# Approximate values from a learned model (not first-principles results)

Calculations on Pb6ZrTe8 in Fm-3m with ML-r2SCAN+rVV10 yield an estimated least direct gap slope with log volume of 2.37 eV.

Calculations on NH4BAsSe4F in P213 with ML-r²SCAN yield an estimated least direct gap slope with log volume of 0.55 eV.

Calculations on KNaCu3Bi2MoO10 in P-1 with ML-r2SCAN+U yield an estimated least direct gap slope with log volume of 0.49 eV.

Calculations on ZnS2O7 in P-1 with ML-r²SCAN yield an estimated least direct gap slope with log volume of -3.76 eV.

With ML-r²SCAN, we obtain for LaAlO4 in P21/c an estimated least direct gap slope with log volume of -2.21 eV.

Calculations on NaAsO2NH in R-3 with ML-r²SCAN yield an estimated least direct gap slope with log volume of -2.20 eV.

With ML-r2SCAN+rVV10, we obtain for Rb3SmAs2S8 in C2/c (remark: 4f levels left out) an estimated least direct gap slope with log volume of 1.17 eV.

With ML-r2SCAN+U, we obtain for Pb2P3O9 in P1 an estimated least direct gap slope with log volume of -1.12 eV.

Calculations on MnCuO3 in I4/m with ML-r2SCAN+rVV10 yield an estimated least direct gap slope with log volume of -0.54 eV.

With ML-r²SCAN, we obtain for ScV3Ga2Se3S4 in C2/c an estimated least direct gap slope with log volume of 1.04 eV.

With ML-r²SCAN, we obtain for AlAg2GeF9 in C2/c an estimated least direct gap slope with log volume of 0.68 eV.

Calculations on Tl2MnF6 in Fm-3m with ML-r2SCAN+U yield an estimated least direct gap slope with log volume of 3.78 eV.

With ML-r2SCAN+rVV10, we obtain for Cs4Pr3In3Hg3S14 in Cmcm (remark: 4f levels left out) an estimated least direct gap slope with log volume of -0.93 eV.

With ML-r²SCAN, we obtain for RbZrSnF7 in Pmna an estimated least direct gap slope with log volume of 2.15 eV.

With ML-r²SCAN, we obtain for Na2W4O9 in P-1 an estimated least direct gap slope with log volume of 0.57 eV.

Calculations on Sc(TeO3)Cl in P4mm with ML-r²SCAN yield an estimated least direct gap slope with log volume of 1.67 eV.